Estimates for ideal, clean interfaces

With ML-predicted r2SCAN+rVV10, we obtain for Im-3m Ra(100) on F-43m BeTe(100) (remark: this method failed a lab check: work of separation) a work of separation of 1 J/m^2.

With ML-predicted r2SCAN+rVV10, we obtain for the tetragonal FePt(001)/monoclinic Cu6Sn5(001) interface a work of separation of 3.4 J/m^2.